formula  method  remark  energy of formation [eV/atom]
non-crystalline (Ta2O5)0.9(B2O3)0.1  ML-r2SCAN+rVV10  a learned potential made the glass  -2.97
non-crystalline SnO2–GeO2 (84 mol% SnO2, 16 mol% GeO2)  ML-r2SCAN+rVV10  a learned potential made the glass  -1.71